Estimated by a model fitted to DFT

| crystal | method | remark | result |
|---|---|---|---|
| Fe2B(211) with a HoRh(110) overlayer | ML-estimated r2SCAN+rVV10 | - | work per unit area to separate the interface into two free surfaces 3.38 J/m^2 |
| Pm-3m ScAl3(110) on P-3m1 Ag2F(01-11) | ML-estimated r2SCAN+rVV10 | - | work per unit area to separate the interface into two free surfaces 2.61 J/m^2 |
| BiAlO3(11-20) with a Ta2C(01-11) overlayer | ML-estimated r2SCAN+rVV10 | this method failed a lab check: work of separation | work per unit area to separate the interface into two free surfaces 3.11 J/m^2 |
| Y2C(0001) with a Ru7B3(10-10) overlayer | ML-estimated r2SCAN+rVV10 | - | work per unit area to separate the interface into two free surfaces 3.58 J/m^2 |
| SmSI(0001) with a Dy(0001) overlayer | ML-estimated r2SCAN+rVV10 | this method failed a lab check: work of separation | work per unit area to separate the interface into two free surfaces 0.87 J/m^2 |
| LaMg2(111) with a ScNi2(111) overlayer | ML-estimated r2SCAN+rVV10 | - | work per unit area to separate the interface into two free surfaces 3 J/m^2 |
| CrN(100) with a tetragonal BaTiO3(110) overlayer | ML-estimated r2SCAN+rVV10 | - | work per unit area to separate the interface into two free surfaces 1.37 J/m^2 |
| Pt(001) on a Ti-terminated Ti5Si3(10−11) (Mn5Si3 structure) substrate | ML-estimated r2SCAN+rVV10 | this method has passed no lab check, and failed one on pairs that react | reversible work per unit area to separate the interface into two free surfaces 5.72 J/m^2 |
| P21/m TaSe3(001) on R-3m GaGeTe(0001) | ML-estimated r2SCAN+rVV10 | this method failed a lab check: work of separation | work per unit area to separate the interface into two free surfaces 0.28 J/m^2 |
| Hf2Si(101) with a Mo2N(001) overlayer | ML-estimated r2SCAN+rVV10 | - | work per unit area to separate the interface into two free surfaces 3.52 J/m^2 |
| Pm-3m ThTe(111) on Fm-3m ScAs(100) | ML-estimated r2SCAN+rVV10 | - | work per unit area to separate the interface into two free surfaces 1.48 J/m^2 |
| Ni(001) on a MoB(112) (α-MoB structure) substrate | ML-estimated r2SCAN+rVV10 | this method has passed no lab check, and failed one on pairs that react | reversible work per unit area to separate the interface into two free surfaces 4.69 J/m^2 |